Estimated by a model fitted to DFT

Pc Ag₂ZnSiS₄(010) deposited on Fmmm Rb₂P₃(111)
functional: estimated r2SCAN+rVV10
work of separation: 0.52 J/m²

P-31c Ti3O(0001) on P63/mmc Cr2AlC(0001)
functional: estimated r2SCAN+rVV10
work of separation: 5.82 J/m²

P3̄m1 nickel ditelluride (0001) deposited on Pnma hafnium monosilicide (001)
functional: estimated r2SCAN+rVV10
work of separation: 1.57 J/m²

Pm3̄m LaPb₃(110) deposited on Fm3̄m copper(111)
functional: estimated r2SCAN+rVV10
work of separation: 1.9 J/m²

P6₃/mmc titanium aluminum carbide 312 (0001) deposited on Pm3̄m strontium titanate (110)
functional: estimated r2SCAN+rVV10
remark: this method failed a lab check: work of separation
work of separation: 2.79 J/m²

R3̄m bismuth(011̄2) deposited on P3₂21 silica(011̄1)
functional: estimated r2SCAN+rVV10
remark: this method failed a lab check: work of separation
work of separation: 0.62 J/m²

Fm3̄m calcium(111) deposited on Im3̄m chromium(100)
functional: estimated r2SCAN+rVV10
work of separation: 1.69 J/m²

P6/mmm zirconium diboride (0001) deposited on P3̄m1 praseodymium oxysulfide (0001)
functional: estimated r2SCAN+rVV10
remark: this method failed a lab check: work of separation
work of separation: 1.86 J/m²

Cmcm FeAl₆(100) deposited on P4/nmm HfSiS(001)
functional: estimated r2SCAN+rVV10
work of separation: 0.79 J/m²

P6/mmm YCu₅(101̄0) deposited on R3̄m boron suboxide (011̄2)
functional: estimated r2SCAN+rVV10
remark: this method failed a lab check: work of separation
work of separation: 3.56 J/m²

Pnma SRO(010) deposited on Pm3̄m HfIr₃(100)
functional: estimated r2SCAN+rVV10
work of separation: 4.69 J/m²

Im-3m Cr(100) on Pm-3m ZrRu(111)
functional: estimated r2SCAN+rVV10
work of separation: 3.73 J/m²